Estimates for ideal, clean interfaces

formula & method & remark & W_sep [J m⁻²] \\
\hline
film of Nb3Al2C(100) [P4132] on NbAs2(20-1) [C2/m] & ML-estimated r²SCAN+rVV10 & - & 2.8 \\
film of Ti2O3(0001) [R-3c] on TlAgTe(001) [Pnma] & ML-estimated r²SCAN+rVV10 & this method failed a lab check: work of separation & 1.45 \\
film of Co2Si(001) [Pnma] on MgF2(101) [P42/mnm] & ML-estimated r²SCAN+rVV10 & this method failed a lab check: work of separation & 0.71 \\
film of Mo2GaC(0001) [P63/mmc] on KF(100) [Fm-3m] & ML-estimated r²SCAN+rVV10 & this method failed a lab check: work of separation & 0.5 \\
I4/mmm La2BiO2(103) on P6222 NbSi2(0001) & ML-estimated r²SCAN+rVV10 & - & 1.71 \\
film of Hf5Te4(100) [I4/m] on V(110) [Im-3m] & ML-estimated r²SCAN+rVV10 & - & 2.08 \\
film of Mg(0001) [P63/mmc] on NdAlO3(0001) [R-3c] & ML-estimated r²SCAN+rVV10 & this method failed a lab check: work of separation & 0.93 \\
film of CdSe(11-20) [P63mc] on Xe(110) [Fm-3m] & ML-estimated r²SCAN+rVV10 & - & 0.16 \\